ML estimates for known or invented materials (not simulated directly).

ML-r2SCAN+rVV10 with HSE06 band edges run on Sb(0001) on InTaO4(−111) (wolframite structure) finished: electron barrier = 2.08 eV
ML-r2SCAN+rVV10 with HSE06 band edges run on Rh (111) on top of SnO₂ (101) finished: electron barrier = 0.33 eV
ML-r2SCAN+rVV10 with HSE06 band edges run on CuZn (110) on top of KCl (001) finished: electron barrier = 3.38 eV
ML-r2SCAN+rVV10 with HSE06 band edges run on Pt (001) on top of Ca-terminated CaZrO₃ (010) finished: electron barrier = 2.54 eV